Surrogate-model predictions

ML-r2SCAN+rVV10 predicts that Pm-3m NbO(100) on Pm-3n Nb3Sn(100) has an interfacial work of separation of 3.49 J/m².